All values below are estimates from a machine-learned model of what the named method would give, not calculations or measurements. Some random noise has been added.

Q: What is the ML-estimated DFT (r2SCAN) dopant segregation energy for a single Ag interstitial where VPt2 meets Si (110) (remark: an idealized interface)? A: -2.2 eV.
Modelling a single Pd interstitial at the buried interface of Mo-covered Si (110) (remark: an idealized interface) with ML-estimated DFT (r2SCAN), one finds that the interface segregation energy is -2.08 eV.
The value we adopt for the ML-estimated DFT (r2SCAN) interfacial segregation energy of a substitutional Se atom at the buried interface of Na-covered Ge (110) (remark: an idealized interface) is -3.75 eV.
Going by ML-estimated DFT (r2SCAN), the dopant segregation energy for one Ru atom in an interstitial position at the boundary between Ge (100) and a film of CoSi (remark: an idealized interface) should be -2.5 eV.
For a system consisting of the S-on-Si substitution in the interfacial region of Cr3Ge (A15)/SiGe (100) (remark: an idealized interface), the ML-estimated DFT (r2SCAN) solute segregation energy (energy with the dopant at its preferred interface site less that with it in the semiconductor) is about -2.4 eV.
This section concerns the Ag_i defect at the junction of Hf4CuSi4 and SiGe (110) (remark: an idealized interface), whose solute segregation energy (energy with the dopant at its preferred interface site less that with it in the semiconductor) in ML-estimated DFT (r2SCAN) is -2.2 eV.
